1. tetragonal Mg2Zr2Zn(110) (I4/mmm, #139): ML-r²SCAN surface energy per unit area 1.28 J/m²
2. orthorhombic Mg2Zn12Cd3Te3Se14 (Imm2, #44): ML-HSE06 high-frequency relative permittivity 6.11